These calculated values have been blurred a little, so none is exact

At the approximate HSE06 level, the Si_Zr-Ta_Zr pair in monoclinic ZrO2 shows a binding energy (positive if they attract) (Si_Zr(+1) + Ta_Zr(+1) → Si_Zr–Ta_Zr(+2)) of 0.02 eV.
According to approximate HSE06, the C_O-Mg_Hf pair in polar orthorhombic HfO2 (remark: C_O–Mg_Hf(-2) has rearranged away from the named sites; the host may rearrange around C_O–Mg_Hf(-2)) has a charge-conserving binding energy for C_O(0) + Mg_Hf(-2) → C_O–Mg_Hf(-2) of 0.22 eV.
According to approximate HSE06, a Pt atom occupying a Si site in silicon has a transition level above valence band (+2/+1) of -0.28 eV.
According to approximate HSE06, an O interstitial beside an O atom at an interstitial site in sapphire (Al2O3) has a fixed-charge binding energy (q = +2) of 0.39 eV.
According to approximate HSE06, Ge replacing an In atom paired with a Mo_In substitution in bixbyite In2O3 (Ia-3) has a neutral complex dissociation energy of -0.55 eV.
According to approximate HSE06, Mg on Ga's site next to N on O's site in β-Ga2O3 (remark: Mg_Ga–N_O(+1) is lower with its parts further apart; Mg_Ga–N_O(+1) has rearranged away from the named sites; the host may rearrange around Mg_Ga–N_O(+1)) has a binding energy (positive if they attract) (Mg_Ga(-1) + N_O(+2) → Mg_Ga–N_O(+1)) of 0.69 eV.
According to approximate HSE06, a nearest-neighbor pair of a Mg_Si substitution and a Be_Si substitution in 4H-SiC has a binding energy of the neutral pair of 1.23 eV.
According to approximate HSE06, a complex of S on the P site and interstitial H in zinc-blende GaP has a binding energy (positive if they attract) (Fermi level at the valence band's top) of -0.49 eV.
According to approximate HSE06, the As_N-C_N complex in wurtzite GaN has a reaction energy gain for As_N(0) + C_N(-1) → As_N–C_N(-1) of -0.04 eV.
According to approximate HSE06, N substituting for O immediately neighbouring the Al-on-Ge substitution in quartz-type GeO2 (remark: Al_Ge–N_O(+2) has rearranged away from the named sites; the host may rearrange around Al_Ge–N_O(+2)) has a transition level above valence band (+2/+1) of 1.06 eV.
At the approximate HSE06 level, a complex of a Mo_W substitution and N on the Se site in bulk 2H-WSe2 shows a charge-conserving binding energy for Mo_W(0) + N_Se(-1) → Mo_W–N_Se(-1) of 0.18 eV.
At the approximate r2SCAN level, Se on As moving with a neighbouring V_As in charge state +2 in GaAs (F-43m) (zinc-blende) (remark: The guest and the vacancy have formal charges of one sign, so they may repel, and be kept together only by the definition) shows a migration energy (in all three dimensions) of 2.53 eV.
At the approximate HSE06 level, Pd_i [0] in garnet Y3Al5O12 shows a hopping barrier for long-range diffusion (in all three dimensions) of 0.7 eV.
At the approximate HSE06 level, Al on Ge's site next to interstitial H in Ge-I shows a binding energy (positive if they attract) (Al_Ge(-1) + H_i(+1) → Al_Ge–H_i(0)) of 1.02 eV.
At the approximate HSE06 level, a N_O substitution next to the copper vacancy in cuprite (Cu2O) shows a binding energy (attraction positive) for N_O(0) + v_Cu(-1) → N_O–v_Cu(-1) of -0.02 eV.
At the approximate HSE06 level, one Y atom in place of a host Ca atom paired with an empty Ca lattice site at nearest-neighbour distance in α-CaF2 (remark: the host may rearrange around Y_Ca–v_Ca(+1)) shows a +1/0 ionization level above the VBM of 1.38 eV.